The following values are all machine-learning estimates of the named functional's results, rather than calculations or measurements. Some random noise has been added.

For a single P atom replacing Si where a-Ca0.8Ge0.2O1.2 meets SiGe(100) (remark: an idealized interface; a learned potential made the glass), the segregation energy (dopant energy at the best interface site minus that inside the semiconductor) at the ML-r2SCAN level of theory is -0.54 eV.
Using ML-r2SCAN+rVV10, we find that the work of separation (relaxed separated slabs minus the joined interface, per unit area, with the impurity on its preferred side) for a film of Rh(111) on rhombohedral perovskite-structured LaAlO3(10-10) with N impurities at 5.7e14 cm⁻² at the interface (remark: this method failed a lab check: a work of adhesion's change between two substrates) is 1.0 J/m2.
[ML-HSE06] The total cluster binding energy for a vacant site bordered by three Al and one Sb in substitutional positions in diamond-cubic Ge (No. 227) (remark: all defects neutral) is 2.9 eV.
The ML-r2SCAN prediction for the energy of segregation (dopant at the optimal interface site minus dopant in the semiconductor) of one N atom in an interstitial position at the junction of Ta2Si and Si(100) (remark: an idealized interface) is about -1.6 eV.
At the ML-HSE06 level, the total complex binding energy (summed formation energies of the neutral constituents minus that of the neutral cluster) for a complex of one vacancy and three Si and one Zn on adjoining lattice sites in Ge (germanium) is about 1.6 eV.
With exchange and correlation described by ML-r2SCAN, the segregation energy (energy change on moving the dopant from inside the semiconductor to its most stable interface site) for Zn at an interstitial site at the buried interface of Ca5Ge3-covered Si(100) (remark: an idealized interface) is -1.6 eV.
The ML-HSE06 functional places the pairing energy for neutral pair from neutral constituents (isolated defects minus complex) for Si on La's site next to interstitial Mn in hexagonal La2O3 (P-3m1) at 1.29 eV.
The trap binding energy (last interstitial only, all species neutral, positive if trapped) that ML-HSE06 assigns to a vacant site bordered by three B in substitutional positions in germanium with one W atom in an interstitial position attached is 4.7 eV.
